Machine-learning estimates, not calculations

Fm-3m TaC(100) on Fm-3m KH(100) was studied in ML-r2SCAN+rVV10 (remark: this method failed a lab check: work of separation), where its work of separation equals 0.68 J/m².

Within ML-r2SCAN+rVV10, AgTcO$_4$(101) (I4$_1$/a) deposited on CsN$_3$(100) (I4/mcm) is found to have a work of separation of 0.63 J/m².

Within ML-r2SCAN+rVV10, SrSi$_6$N$_8$(010) (Imm2) deposited on MoTe$_2$(0001) (P6$_3$/mmc) is found to have a work of separation of 0.35 J/m².

Within ML-r2SCAN+rVV10, ScPt(110) (Pm$\bar{3}$m) deposited on CaZn$_2$P$_2$(10$\bar{1}$1) (P$\bar{3}$m1) (remark: this method failed a lab check: work of separation) is found to have a work of separation of 1.41 J/m².

RuO$_2$(100) (P4$_2$/mnm) deposited on ZnF$_2$(100) (P4$_2$/mnm) was studied in ML-r2SCAN+rVV10 (remark: this method failed a lab check: work of separation), where its work of separation equals 2.2 J/m².

Within ML-r2SCAN+rVV10, SnO2-terminated BaSnO$_3$(001) with a Pd(111) overlayer (remark: this method failed a lab check: a work of adhesion's change between two substrates) is found to have a work of separation of 1.87 J/m².

MnPt(110) (P4/mmm) deposited on TiSi(210) (Pnma) was studied in ML-r2SCAN+rVV10, where its work of separation equals 3.34 J/m².

Within ML-r2SCAN+rVV10, Pa(110) (I4/mmm) deposited on NbP(001) (I4$_1$md) is found to have a work of separation of 4.35 J/m².

Fm-3m Ir(111) on Fm-3m Cu(100) was studied in ML-r2SCAN+rVV10, where its work of separation equals 4.18 J/m².

Within ML-r2SCAN+rVV10, Al(111) on TiC(001) (rock salt structure) (remark: this method has passed no lab check, and failed one on pairs that react) is found to have a work of separation of 2.04 J/m².

P63/mmc Ti2GaC(0001) on P6/mmm YSi2(10-11) was studied in ML-r2SCAN+rVV10, where its work of separation equals 3.59 J/m².

Within ML-r2SCAN+rVV10, V-terminated VB$_2$(0001) with a Pd(111) overlayer (remark: this method has passed no lab check, and failed one on pairs that react) is found to have a work of separation of 5.27 J/m².